ML estimates:

With ML-r2SCAN meta-GGA, we obtain for RbMgAuH4 (P21/m) an electron band mass of 0.60 m_0. Calculations on Nb4Mo5C9 (P-6m2) with ML-r2SCAN meta-GGA yield an intrinsic resistivity at 300 K of 37.8 μΩ·cm. With ML-r2SCAN meta-GGA, we obtain for LiAg3O4 (Pm-3n) a shear modulus G of 24.6 GPa. With ML-HSE06 hybrid DFT, we obtain for OTe2 (P1) a high-frequency dielectric constant ε_∞ of 11.4. With ML-r2SCAN meta-GGA, we obtain for K2RuVHf6 (Pc) a bulk modulus K of 33.2 GPa. Calculations on CoTiO3 (Pnma) (at 300 K) with ML-r2SCAN+U yield a lattice thermal conductivity without isotope scattering of 4.8 W/(m K). Calculations on CZr3N4 (R-3m) with ML-r2SCAN meta-GGA yield an intrinsic resistivity at 300 K of 61 μΩ·cm. Calculations on crystalline NbTaC2 on amorphous SiO2 with ML-r2SCAN meta-GGA (remark: a learned potential made the glass; this method failed a lab check) yield an effective metal work function of 4.00 eV. With ML-r2SCAN meta-GGA, we obtain for KYMo2O8 (P-1) (remark: without LO-TO splitting) a top zone-centre optical mode of 955 cm⁻¹. With ML-r2SCAN with HSE06 band edges, we obtain for an Al_As center in rubidium hexafluoroarsenate (R-3m) (remark: further charges may be stable) a (0/-1) defect level above the top of the valence band of 3.66 eV. Calculations on a-W35Y28Zr20Al17 (at.%) with ML-r2SCAN meta-GGA (remark: a learned potential made the glass) yield a ρ of 8.46 g/cm^3. With ML-r2SCAN meta-GGA, we obtain for TiNi4Cu (P6/mmm) a predicted electronic band gap of 0.00 eV. Calculations on Mg2CdSe3 (C2/c) (at 300 K) with ML-r2SCAN meta-GGA yield a lattice thermal conductivity without isotope scattering of 2.07 W/(m K). With ML-r2SCAN meta-GGA, we obtain for Cs3ZnSn4 (Pmmn) an intrinsic resistivity at 300 K of 95 μΩ·cm. Calculations on melt-quenched amorphous Si0.68Hf0.19Y0.08Mg0.05O0.97N0.62 with ML-r2SCAN with HSE06's shift (remark: a learned potential made the glass; this method failed a lab check) yield a predicted Tauc gap of 4.37 eV. With ML-r2SCAN+rVV10 with HSE06 band edges, we obtain for Fe(110) on Na2O(111) (antifluorite structure) an n-type Schottky barrier of 2.42 eV.